Within ML-HSE, orthorhombic H8Mg2Na2Ru [Pbam, No. 55] is found to have a high-frequency relative permittivity of 3.54. KSiAl2Te4 [I-4] was studied in ML-r²SCAN, where its r2SCAN-calculated ε_inf equals 6.56. orthorhombic CdHfO5Pt [Cmcm, No. 63] was studied in ML-r²SCAN, where its high-frequency relative permittivity equals 5.95. hexagonal Na3O19Ta7 [P6_3/m, No. 176] was studied in ML-HSE, where its high-frequency relative permittivity equals 4.41. Cs2HfBr6 [Fm-3m] was studied in ML-HSE, where its high-frequency relative permittivity equals 3.19. tetragonal BeS5Zn4 [I-4, No. 82] was studied in ML-r²SCAN, where its high-frequency relative permittivity equals 5.37. Within ML-r²SCAN, rhombohedral Nd2O6PbSn [R3, No. 146] is found to have a r2SCAN-calculated ε_inf of 4.65. monoclinic CrInS3 [P2_1/m, No. 11] was studied in ML-r²SCAN, where its r2SCAN-calculated ε_inf equals 8.3. Within ML-HSE, monoclinic FeGa4HgS8 [C2, No. 5] is found to have a high-frequency relative permittivity of 5.55. Within ML-r2SCANh, triclinic Cs4In3O14Pa3 [P1, No. 1] is found to have a high-frequency relative permittivity of 3.66. triclinic C6H6I2N2O [P-1, No. 2] was studied in ML-r²SCAN, where its high-frequency relative permittivity equals 3.68. Within ML-r2SCAN+U and HSE06, trigonal BiO6PuSr [P-31c, No. 163] is found to have a high-frequency relative permittivity of 4.66.